A fitted model's guesses for known or invented materials

cubic Ta6CuIn [Pm-3, cubic]
functional: ML-r²SCAN
CIELAB lightness L*: 82.0

LaYAgAl [P4mm]
functional: ML-r²SCAN
bulk modulus divided by modulus of rigidity: 2.25

orthorhombic K2Pt3S4 [Fddd, orthorhombic], at 300 K
functional: ML-r²SCAN
4ph percentage of the scattering rate of heat-carrying modes: 18.5

hexagonal Fe24B8As9Cl6 [P-62m, hexagonal]
functional: ML-r²SCAN
P-wave velocity VP: 4.19 km/s

monoclinic MgIn2S2Se2 [C2, monoclinic]
functional: ML-r2SCAN and r2SCAN+rVV10
birefringence Δn: 0.040

RuPt2Sn4 [R-3m]
functional: ML-r²SCAN
absorption cross section per particle volume (C_abs/V) for a small sphere immersed in water, 400 to 700 nm: 13.7 μm²/μm³

monoclinic PS [P21/c, monoclinic]
functional: ML-r2SCAN+rVV10
elastic tensor component C13: 7 GPa

orthorhombic LaMgZn8Mo5 [Cmmm, orthorhombic]
functional: ML-r²SCAN
elastic tensor component C12: 79 GPa